Surrogate-model predictions

At the ML-predicted HSE06 level, the P(O)-Nᵢ associate in m-HfO₂ shows a binding energy Eb (positive means attraction) for P(O)⁺⁵ + Nᵢ⁺¹ -> (P(O)–Nᵢ)⁺⁶ of 1.29 eV.
At the ML-predicted HSE06 level, the Be(C)-Cu(Si) associate in 3C-SiC shows a binding energy Eb (positive means attraction) for EF at the VBM of 2.28 eV.